Compound  Symmetry  Case  Functional  Remark  Result
Ba3FeCrO6  R-3c, no. 167  -  ML-r2SCAN+U  -  hole effective mass 9.9 m0
orthorhombic Pd3Te2(110) deposited on cubic Si(111), fit 2  -  -  ML-r2SCAN+rVV10  this method failed a lab check  work of separation W_sep 2.51 J/m^2
cubic CsBr(110)/monoclinic Cu2GeS3(010) junction  -  -  ML-r2SCAN+rVV10 with HSE06 band edges  -  valence band offset (CsBr relative to Cu2GeS3) -1.94 eV
Ba5Zr2N6  C2/c  -  ML-DFT (r2SCAN)  -  elastic shear modulus 23.4 GPa
C8H4BrN2OTl  P2_1/c, no. 14  -  ML-r2SCAN+rVV10  -  hole effective mass 4.3 m0
SrCaO2  P3_121, no. 152  -  ML-HSEsol  without LO-TO splitting  highest optical phonon frequency at Γ 574 cm-1
non-crystalline 58.7In2O3–31.7SiO2–9.5ZnO (mol%)  -  -  ML-r2SCAN+rVV10  a learned potential made the glass  energy of formation ΔE_f -2.04 eV atom⁻¹
Sn2TiO6  P2/m  (101) surface  ML-DFT (r2SCAN)  -  E_vac − E_VBM 7.92 eV
CrSb2  I4/mmm  Sb migration by the vacancy mechanism, path: the easiest  ML-r2SCAN on a learned potential's paths  -  E_mig 0.49 eV
Cr2TiO8  C2/m, no. 12  -  ML-DFT (r2SCAN)  without LO-TO splitting  highest optical phonon frequency at Γ 1078 cm-1
Sr7Cu4O19(001) surface  C2/m, no. 12  -  ML-DFT (r2SCAN)  -  WF 4.27 eV
1L-BiOCl contacted by HfN(100)  -  -  ML-r2SCAN+rVV10 with HSE06 band edges  this method failed a lab check  n-type SBH -0.78 eV
Eu6SrO4(PO4)4  P-1, no. 2  -  ML-hybrid DFT (HSE06)  without LO-TO splitting  highest optical phonon frequency at Γ 1135 cm-1
PrSeBr  P-4m2  -  ML-DFT (r2SCAN)  without LO-TO splitting  highest optical phonon frequency at Γ 174 cm-1
rhombohedral Bi2Te3(0001)/trirutile-type MgTa2O6(100) junction  -  -  ML-r2SCAN+rVV10 with HSE06 band edges  -  valence band offset (Bi2Te3 relative to MgTa2O6) 3.36 eV
non-crystalline Si0.81Zr0.19O1.505N0.33  -  -  ML-r2SCAN+rVV10  a learned potential made the glass  volumetric mass density 2.94 g/cc
CaEu4O5  I4/m, no. 87  -  ML-DFT (r2SCAN)  -  ΔE_f -3.06 eV atom⁻¹
Ca3AsN  Pm-3m  -  ML-DFT (r2SCAN)  -  elastic shear modulus 57 GPa
tin telluride  Pnma, no. 62  Ni atom occupying a Sn lattice site  ML-r2SCAN+rVV10 with HSE06 band edges  further charges may be stable  (0/-) level relative to the valence band maximum 0.20 eV
Ca2ScSb2  P4/mbm, no. 127  -  ML-r2SCAN+rVV10  -  elastic shear modulus 34.8 GPa
a-Fe64B22La14  -  -  ML-DFT (r2SCAN)  a learned potential made the glass  energy of formation ΔE_f 0.06 eV atom⁻¹
yttrium bismuthide  Fm-3m, no. 225  neutral Y-site vacancy, Y-rich  ML-r2SCAN+rVV10  -  formation energy 4.38 eV
K2HfBr5Cl  I4mm  -  ML-r2SCAN+rVV10  -  hole effective mass 1.25 m0
I4/mmm Nd2O2Te(101) on F-43m CdS(100)  -  -  ML-r2SCAN+rVV10 with HSE06 band edges  4f levels left out  valence band offset (Nd2O2Te relative to CdS) 1.17 eV
BaMg2Ni(010) surface  Cmcm, no. 63  -  ML-DFT (r2SCAN)  -  NH3 adsorption energy (r2SCAN) -0.60 eV
Rb2KNpO4  C2/m, no. 12  -  ML-HSE06 with spin-orbit coupling where it matters, over all directions  -  CBM effective mass 9.8 m0
CaIn2F8  C2/m, no. 12  -  ML-DFT (r2SCAN)  -  predicted band gap 5.08 eV
tetragonal XeF2(101) deposited on zircon-type TaBO4(110)  -  -  ML-r2SCAN+rVV10  this method failed a lab check  work of separation W_sep 0.66 J/m^2
Cr3MoTe4  P-1, no. 2  -  ML-r2SCAN+rVV10  -  predicted band gap 0.00 eV
Sr2Ca6Pd  Fm-3m, no. 225  -  ML-DFT (r2SCAN)  -  predicted band gap 0.00 eV
BaO(001)/Pt(111) interface  -  -  ML-r2SCAN+rVV10 with HSE06 band edges  -  n-type SBH 2.10 eV
RhIrZn2(001) surface  Cm, no. 8  -  ML-DFT (r2SCAN)  -  surface energy per unit area 1.66 J/m^2